{"formula": "Al (111) deposited on TiO2-terminated cubic perovskite-structured SrTiO₃ (001)", "xc": "ML-r2SCAN+rVV10", "remark": "this method failed a lab check", "work of interfacial separation per unit area [J m-2]": 1.3}
{"formula": "CuAu (101) deposited on BaO-terminated cubic perovskite-structured BaZrO₃ (001)", "xc": "ML-r2SCAN+rVV10", "remark": "this method failed a lab check", "work of interfacial separation per unit area [J m-2]": 0.8}
{"formula": "Cu (111) deposited on orthorhombic perovskite-structured NaTaO₃ (120)", "xc": "ML-r2SCAN+rVV10", "remark": "this method failed a lab check", "work of interfacial separation per unit area [J m-2]": 0.7}
{"formula": "Rh (111) deposited on ζ-Fe2N-structured W₂C (111)", "xc": "ML-r2SCAN+rVV10", "remark": "this method failed a lab check", "work of interfacial separation per unit area [J m-2]": 4.4}
{"formula": "RuAl (110) deposited on tugarinovite-structured WO₂ (111)", "xc": "ML-r2SCAN+rVV10", "remark": "this method failed a lab check", "work of interfacial separation per unit area [J m-2]": 2.2}
{"formula": "Be (0001) deposited on rock salt-structured LiF (110)", "xc": "ML-r2SCAN+rVV10", "remark": "this method failed a lab check", "work of interfacial separation per unit area [J m-2]": 0.5}
{"formula": "Pt3Sn(111) on MoO3(100) (molybdite structure)", "xc": "ML-r2SCAN+rVV10", "remark": "this method failed a lab check", "work of interfacial separation per unit area [J m-2]": 0.6}
{"formula": "Mo (110) deposited on B-terminated rhombohedral MoB2-structured MoB₂ (0001)", "xc": "ML-r2SCAN+rVV10", "remark": "this method failed a lab check", "work of interfacial separation per unit area [J m-2]": 5.3}
{"formula": "Cu (001) deposited on cubic perovskite-structured KTaO₃ (110)", "xc": "ML-r2SCAN+rVV10", "remark": "this method failed a lab check", "work of interfacial separation per unit area [J m-2]": 0.9}
{"formula": "Pt (001) deposited on Ti-terminated orthorhombic perovskite-structured CaTiO₃ (010)", "xc": "ML-r2SCAN+rVV10", "remark": "this method failed a lab check", "work of interfacial separation per unit area [J m-2]": 1.5}
{"formula": "Ti(0001) on ZrO2(001) (baddeleyite structure)", "xc": "ML-r2SCAN+rVV10", "remark": "this method failed a lab check", "work of interfacial separation per unit area [J m-2]": 3.1}
{"formula": "Ca (001) deposited on rutile-structured IrO₂ (110)", "xc": "ML-r2SCAN+rVV10", "remark": "this method failed a lab check", "work of interfacial separation per unit area [J m-2]": 4.0}
{"formula": "CuAu (101) deposited on matlockite-structured LaOBr (001)", "xc": "ML-r2SCAN+rVV10", "remark": "this method failed a lab check", "work of interfacial separation per unit area [J m-2]": 0.4}
{"formula": "Ba (110) deposited on V-terminated A15-structured V₃Si (111)", "xc": "ML-r2SCAN+rVV10", "remark": "this method failed a lab check", "work of interfacial separation per unit area [J m-2]": 1.8}
{"formula": "Pt (001) deposited on B-terminated aluminium diboride-structured YB₂ (0001)", "xc": "ML-r2SCAN+rVV10", "remark": "this method failed a lab check", "work of interfacial separation per unit area [J m-2]": 5.3}
{"formula": "Bi (0001) deposited on anti-CdI2-structured Ta₂C (011̄2)", "xc": "ML-r2SCAN+rVV10", "remark": "this method failed a lab check", "work of interfacial separation per unit area [J m-2]": 2.0}